Calculated results with some random noise added

crystal & symmetry & case & functional & remark & result \\
\hline
low quartz (silica) & - & boron-tin pair (B$_{Si}$–Sn$_{Si}$) & approximate HSE & - & (1−/0) level relative to the valence band maximum 1.57 eV \\
4H-silicon carbide & - & arsenic-magnesium pair (As$_{Si}$–Mg$_{Si}$) & approximate HSE & - & (0/1+) level relative to the valence band maximum 0.45 eV \\
baddeleyite-type hafnium oxide & - & barium-tantalum pair (Ba$_{Hf}$–Ta$_{Hf}$) & approximate HSE & the host may rearrange around Ba_Hf–Ta_Hf(+1) & (1−/1+) level relative to the valence band maximum 1.43 eV \\
monoclinic zirconia & P2$_1$/c, monoclinic & chlorine-vacancy pair (Cl$_{O}$–V$_{O}$) & approximate HSE & - & (1+/2+) level relative to the valence band maximum 4.05 eV \\